CuAu2TiGa in P21/m; ML-r2SCAN; ħω of the lowest plasmon: 12.7 eV